Predictions of a model fitted to DFT for materials that may not exist (not first-principles results)

1. MgHg3S4 [I-42m], (102) surface: ML-r²SCAN+rVV10 ionization energy 6.1 eV
2. Li4TlBO2N2 [Pmmn], (101)-oriented surface: ML-r²SCAN ionization energy 4.3 eV
3. Mg11ZnSe12 [P3m1], (01-13)-oriented surface: ML-r²SCAN+rVV10 ionization energy 6.2 eV
4. Si4C4HF [P3m1], (10-10)-oriented surface: ML-r²SCAN ionization energy 5.3 eV